Calculated results with some random noise added

hexagonal gallium nitride, complex formed by a substitutional B impurity at the Ga site and a Ga vacancy by approximate HSE06 hybrid DFT (remark: B_Ga–v_Ga(+2) can rearrange into a lower defect; the host may rearrange around B_Ga–v_Ga(+2); B_Ga–v_Ga can rearrange into a lower defect) -> ε(+/2+) − E_v 0.73 eV
α-alumina [R-3c], complex formed by a substitutional Ca impurity at the Al site and an O vacancy by approximate HSE06 hybrid DFT (remark: at or just beyond a band edge in HSE06) -> ε(2-/-) − E_v 8 eV
2H-aluminum nitride, complex formed by a substitutional O impurity at the N site and a substitutional Ti impurity at the Al site by approximate HSE06 hybrid DFT -> ε(+/2+) − E_v 2.54 eV
3C-silicon carbide, complex formed by a substitutional Al impurity at the Si site and a C-on-Si antisite by approximate HSE06 hybrid DFT -> ε(0/+) − E_v -0.15 eV
rutile SnO2 [P42/mnm], Zn on Sn's site next to interstitial H by approximate HSE06 hybrid DFT (remark: the host may rearrange around Zn_Sn–H_i(+1)) -> ε(0/+) − E_v 0.36 eV
diamond-cubic germanium [Fd-3m], monovacancy by approximate HSE06 hybrid DFT (remark: at or just beyond a band edge in HSE06) -> ε(0/+) − E_v -0.3 eV
diamond (carbon), complex formed by a substitutional Be atom and a substitutional Si atom by approximate HSE06 hybrid DFT -> acceptor ionization energy (-/0) 4.18 eV
monoclinic ZrO2 [P21/c], Sc on Zr's site next to Ta on Zr's site by approximate HSE06 hybrid DFT -> ε(+/2+) − E_v 0.33 eV